{"formula": "Te0.94Zr0.06O1.61N0.26 glass", "xc": "ML-r2SCAN with HSE06's shift", "remark": "a learned potential made the glass; this method failed a lab check", "estimated Eg (Tauc) [eV]": 3.24}